Estimates, from a fitted model

# ML-estimated C_44 [GPa]; ML-estimated Debye temperature [K]
K3LiCr1.84Sc0.16O8: 15.2 320
Fe2.81Ni1.19: 102 390
GeB2Mo5: 163 480
La2Yb: 19.2 130
Cs3Mn3InP4: 15.3 200
TiLa: 19.2 190
TbB2Ru2: 61 350